# Output of a DFT surrogate for materials that may not exist (not simulated directly)

Q: What does ML-r2SCAN+rVV10 give for In2GaAs (#11)?
A: The estimated band gap including spin-orbit coupling is 0.00 eV.

Task: estimate the ML-DFT (r2SCAN) result for La2TiO3(TeO3) (#146).
Answer: estimated ∂Eg/∂(ln V) 3.16 eV

Q: What does ML-DFT (r2SCAN) give for Ca2Rh2BiSi (#99)?
A: The ε2 at 5 eV excluding the intraband (Drude) term is 6.53.

Q: What does ML-DFT (r2SCAN) give for ScRhMn (#216)?
A: The F_vib including zero-point energy at 50 K is 29.9 meV per atom.